# Output of a DFT surrogate for known or invented materials (not first-principles results)

- orthorhombic HfSr (Pmma, orthorhombic): ML-r²SCAN reflectance trough wavelength 589 nm
- monoclinic SrAgAl (C2/m, monoclinic): ML-r²SCAN ε_2^inter(1.5 eV) 22
- monoclinic Sr(STiN)₂ (C2/c, monoclinic): ML-r²SCAN ε_0 − ε_∞ 15
- R-3c TeO3(01-12) on F-43m GaSb(110): ML-r2SCAN+rVV10 minimum distance across the interface d_min 1.7 angstrom
- orthorhombic Sr₃ScTe₄ (Cmmm, orthorhombic): ML-r2SCAN+rVV10 elastic constant C12 16 GPa
- orthorhombic WMoO₆ (Amm2, orthorhombic): ML-r²SCAN position of the strongest infrared absorption band 451 cm-1
- interface of CdTe₀.₉₃₇₅S₀.₀₆₂₅ with CdSe (substrate: CdTe(001)): ML-HSE06+SOC estimated band gap E_g of the second layer 0.9 eV
- triclinic Be₅Ga₄Se₅O₈ (P1, triclinic): ML-r2SCAN+rVV10 cohesive energy with SOC 4.9 eV atom⁻¹
- monoclinic Ba₈NiAgPt₂ (P2/m, monoclinic): ML-r²SCAN Poisson's ratio 0.30
- Sc3Ru3Bi2Si (P-62m): ML-r²SCAN volume-normalised absorption cross-section of a small spherical particle in water over 700–1350 nm 3.8 μm²/μm³
- cubic yttria (Ia3̄, cubic), nitrogen replacing oxygen (N_O), at the chemical potential limit most favorable to the defect: ML-r2SCAN with HSE06 band edges (remark: further charges may be stable) formation energy at the VBM for charge state +2 -1.2 eV
- Si12AgIn3 (P4/mmm): ML-r²SCAN reflectance at 550 nm 51 %
- monoclinic Cu₂ZnAlTeSe₃ (Cm, monoclinic): ML-r2SCAN shifted to the HSE06 gap optical absorption edge at 10 μm⁻¹ (direct transitions only) 1.2 eV
- triclinic CaSb₄O₈ (P1̄, triclinic): ML-r²SCAN volume per atom 16 Å3/atom
- hexagonal dipotassium disulfide (P6̄m2, hexagonal): ML-r2SCAN+rVV10 phonon contribution to the Helmholtz free energy (T = 200 K) 1 meV/atom
- orthorhombic Eu₃Fe₁₀GeP₉ (Cmce, orthorhombic): ML-r²SCAN real part of the dielectric function at 633 nm 3
- monoclinic calcium acid pyrophosphate (C2/c, monoclinic), nitrogen replacing oxygen (N_O), at the chemical potential limit most favorable to the defect: ML-r2SCAN with HSE06 band edges (remark: further charges may be stable) formation energy at the VBM for charge state +2 1.3 eV
- orthorhombic Ca₄Ho₂Al₄Te₁₂Se (P222₁, orthorhombic): ML-r2SCAN+rVV10 volume per atom 31 Å3/atom
- NaHfON (P-4): ML-r²SCAN electron eff. mass (ab plane) 0.6 m0
- orthorhombic Cu₃NbSe₂Te₂ (Cmm2, orthorhombic), temperature: 300 K: ML-r²SCAN frequency ω at which the normalized cumulative κ_L reaches 90% 68 cm-1
- orthorhombic Te₆O₁₁Cl₂ (Cmcm, orthorhombic): ML-r2SCAN+rVV10 density-of-states mass m_d* for holes 4 m0
- orthorhombic potassium ruthenate (Pnma, orthorhombic): ML-r2SCAN shifted to the HSE06 gap direct contribution to the absorption coefficient at 589 nm 0 per μm
- triclinic NiNb₂Ru₂O₁₀ (P1̄, triclinic): ML-r2SCAN+U estimated band gap volume deformation potential 1.1 eV
- Na5Pr4Si4O16F (I-4), P on Si's site, in the growth that favours it most: ML-r2SCAN with HSE06 band edges (remark: further charges may be stable) formation energy at the VBM for charge state -1 7.0 eV
- rhombohedral Sr₂U₃InAg₄Au₄ (R3̄m, rhombohedral): ML-r²SCAN reflectance trough wavelength 490 nm
- RbAsSe2 (R-3m): ML-r2SCAN+rVV10 shifted to the HSE06 gap direct contribution to the absorption coefficient at 589 nm 5 per μm
- tetragonal RbNaSr₂P₂ (P4mm, tetragonal): ML-r2SCAN+rVV10 shifted to the HSE06 gap optical absorption edge at 1 μm⁻¹ (direct transitions only) 2.1 eV
- Sn(100) on Ca-ended CaTiO3(010) (orthorhombic perovskite structure): ML-r2SCAN+rVV10 (remark: this method failed a lab check) work of adhesion W_ad (at most 2γ_metal) 0.7 J/m²
- interface of Ga₀.₀₆₂₅In₀.₉₃₇₅As with Ga₀.₅Al₀.₅Sb (substrate: In₀.₆₂₅Al₀.₃₇₅As(001)): ML-HSE06+SOC estimated band gap E_g of the first layer 0.33 eV
- monoclinic CaTb₂Cr₂Ti₂O₁₂ (C2, monoclinic): ML-r2SCAN+U elastic constant C13 128 GPa
- monoclinic ScSiO₃ (C2/m, monoclinic): ML-r²SCAN ω_LO,max 1033 cm-1
- monoclinic Na₂PdO₃ (C2/c, monoclinic): ML-r²SCAN estimated hydrostatic deformation potential of the lowest direct gap (dE/d ln V) -1.6 eV